Calculated results with some random noise added

Q: What does approximate HSE06 give for the Ti_{Hf}–O_{i} center in ferroelectric orthorhombic HfO2 (remark: the host may rearrange around O_i(+2))?
A: The pair binding energy (energy cost of separating the pair) for Ti_{Hf}^{0} + O_{i}^{2+} → (Ti_{Hf}-O_{i})^{2+} is 0.47 eV.